crystal; space group; theory; result
SmHoPb2F10; P-1; ML-DFT-r2SCAN; electron DOS effective mass 1.3 m₀
monoclinic Ga2Co3Pd2; C2/m, No. 12; ML-DFT-r2SCAN; density of states at the Fermi energy including spin-orbit interaction 0.46 per eV per atom